Approximate values: calculated results with some random noise added.

Based on approximate r2SCAN+rVV10 with HSE06 band edges, the hole barrier from the lower sheet into the upper for the 2D heterostructure antimonene/MoxW1−xTe2 (x = 0.75) (remark: this method failed a lab check: barrier for holes) is estimated at about -0.24 eV.
Our approximate r2SCAN+rVV10 with HSE06 band edges estimate of the hole barrier from the lower sheet into the upper for the 2D heterostructure Bi2Te2Se/HfSeS (remark: this method failed a lab check: barrier for holes) is about -0.3 eV.
The approximate r2SCAN+rVV10 with HSE06 band edges data give the hole barrier from the lower sheet into the upper for LaOCl on BiOBr (remark: this method failed a lab check: barrier for holes) as 0.08 eV.
Applied to the 2D heterostructure WTeSe/MoxW1−xS2 (x = 0.5) (remark: this method failed a lab check: barrier for holes), approximate r2SCAN+rVV10 with HSE06 band edges gives the hole barrier from the lower sheet into the upper as about -0.6 eV.
We report the approximate r2SCAN+rVV10 with HSE06 band edges hole barrier from the lower sheet into the upper for BiOCl on SnS (remark: this method failed a lab check: barrier for holes) as 3.30 eV.
Estimated hole barrier from the lower sheet into the upper for HfSeS on WTeSe (remark: this method failed a lab check: barrier for holes) (approximate r2SCAN+rVV10 with HSE06 band edges): about 0.50 eV.
At the approximate r2SCAN+rVV10 with HSE06 band edges level, the hole barrier from the lower sheet into the upper for Mo0.25W0.75S2 on WTeS (remark: this method failed a lab check: barrier for holes) is about -0.04 eV.
With approximate r2SCAN+rVV10 with HSE06 band edges, the hole barrier from the lower sheet into the upper for the 2D heterostructure PtSeS/PdS2 (remark: this method failed a lab check: barrier for holes) is about -0.03 eV.
Approximate r2SCAN+rVV10 with HSE06 band edges puts the hole barrier from the lower sheet into the upper for the 2D heterostructure In2Se3-up/BiTeI (remark: this method failed a lab check: barrier for holes) at 0.3 eV.
Property: hole barrier from the lower sheet into the upper; system: GaGeTe on GaS (remark: this method failed a lab check: barrier for holes); approximate r2SCAN+rVV10 with HSE06 band edges value: -1.5 eV.
Modelling SnSe2 on WTe2 (remark: unreliable, as it has next to no gap; this method failed a lab check: barrier for holes) with approximate r2SCAN+rVV10 with HSE06 band edges, one finds that the hole barrier from the lower sheet into the upper is about 1.98 eV.
For the hole barrier from the lower sheet into the upper of the 2D heterostructure YOI/MoTeSe (remark: this method failed a lab check: barrier for holes), approximate r2SCAN+rVV10 with HSE06 band edges yields 0.9 eV.
Our approximate r2SCAN+rVV10 with HSE06 band edges estimate of the hole barrier from the lower sheet into the upper for MoSeTe on PdSe2 (remark: this method failed a lab check: barrier for holes) is about -0.70 eV.
Q: What is the approximate r2SCAN+rVV10 with HSE06 band edges hole barrier from the lower sheet into the upper for the 2D heterostructure SnS2/PtS2 (remark: this method failed a lab check: barrier for holes)? A: 0.71 eV.
Note that the approximate r2SCAN+rVV10 with HSE06 band edges hole barrier from the lower sheet into the upper for the 2D heterostructure InOCl/HfS2 (remark: this method failed a lab check: barrier for holes) is 1.72 eV.
Approximate r2SCAN+rVV10 with HSE06 band edges | the 2D heterostructure ZrSe2/In2Se3-oct (remark: this method failed a lab check: barrier for holes) | hole barrier from the lower sheet into the upper | -0.52 eV
Based on approximate r2SCAN+rVV10 with HSE06 band edges, the hole barrier from the lower sheet into the upper for Mo0.25W0.75Te2 on BiOBr (remark: unreliable, as it has next to no gap; this method failed a lab check: barrier for holes) is estimated at -2.59 eV.
